formula  space group  case  functional  remark  result
Yb$_{5}$Si$_{3}$C  #193  -  ML-r2SCAN meta-GGA  -  ΔH$_{f}$ -0.50 eV per atom
Cd(0001)–Sb$_{2}$O$_{3}$(100) (valentinite type) interface  -  -  ML-r2SCAN+rVV10  this method failed a lab check  reversible work per unit area to separate the interface into two free surfaces 0.25 J/m^2
MgGd$_{3}$HO$_{5}$  #36  (010) facet  ML-r2SCAN meta-GGA  -  ionization potential (IP) 5.37 eV
ZnIn$_{2}$Te$_{4}$(100) (I$\bar{4}$)/GeTe(100) (Fm$\bar{3}$m) junction  -  -  ML-r2SCAN+rVV10  this method failed a lab check  work per unit area to separate the interface into two free surfaces 0.25 J/m^2
ZnHg$_{2}$Se$_{3}$  #9  -  ML-r2SCAN+rVV10  without LO-TO splitting  top zone-centre optical mode 213 cm^-1
ZrMn$_{2}$O$_{6}$  #12  -  ML-r2SCAN+U+rVV10  -  shear modulus 100 GPa
InF$_{3}$  #83  -  ML-DD-RSH-CAM with spin-orbit coupling  -  predicted band gap 10.16 eV
Cs$_{11}$K$_{4}$As$_{8}$PbAu$_{7}$  #9  -  ML-r2SCAN+rVV10  -  ΔH$_{f}$ -0.60 eV per atom